Surrogate-model predictions

estimated HSE06 run on diamond (C), tin–manganese complex (Sn_C–Mn_i) finished: binding energy of the complex (Sn_C (q = 0) + Mn_i (q = 0) → (Sn_C-Mn_i) (q = 0), > 0 is attractive) = 0.88 eV
estimated HSE06 run on HfZrO4 (space group Pc, #7), arsenic–silicon complex (As_O–Si_Hf), an ordered alloy finished: binding energy of the complex (neutral pair from neutral constituents, > 0 is attractive) = 1.66 eV
ML-estimated HSE06 run on 4H-SiC (space group P63mc), Ti on Si's site next to vanadium (V, which isn't a vacancy) on Si's site finished: binding energy of the complex (EF at midgap, > 0 is attractive) = 0.21 eV
surrogate HSE06 run on diamond cubic Si (space group Fd-3m), Zn on Si's site next to interstitial Cl finished: binding energy of the complex (Zn_Si (q = -2) + Cl_i (q = +1) → (Zn_Si-Cl_i) (q = -1), > 0 is attractive) = 1.51 eV